* TaNi3B4 [No. 25], (001) slab: an ML model of the study of adsorption in HSE06+D4 (starting from r2SCAN's structures) energy of adsorption of hydrogen from D4-corrected HSE06 -0.69 eV
* ScCuAgAs2 [No. 71], (001) slab: ML-RPBE RPBE-calculated hydrogen adsorption energy ΔE_H* 0.23 eV
* Fe3Cu [P4/mmm], (100) surface: ML-RPBE RPBE-calculated hydrogen adsorption energy ΔE_H* -0.48 eV
* Ta3V [No. 6], (100) slab: ML-r2SCAN DFT-r2SCAN adsorption energy of atomic hydrogen -1.05 eV